# Predictions of a model fitted to DFT for known or invented materials

Al6 Au3 Ba2 La3 Sr1 in P4/nmm by ML-r²SCAN => interband ε2 (2 eV) 18.2